ML estimates for materials that may not exist.

Ba2La2ZnMoN7 (Pmmn) / ML-r²SCAN / bulk modulus: 99 GPa
CdCN2(01-12) (R-3m) grown on ScPdSb(110) (F-43m), coincidence cell 2 / ML-r²SCAN+rVV10 with HSE06 band edges / valence offset (film less substrate): -2.11 eV
Ba8Pb2Mg3Sb3O24 (1 1 0) surface (Pm-3m) / ML-r²SCAN / surface energy: 1.07 J/m²
CrVO3 (R3c), H interstitial / an ML model of the study of a defect (r²SCAN, against HSE06's band edges) (remark: further charges may be stable) / defect's formation energy in mid-gap, under the growth that favours it: 1.53 eV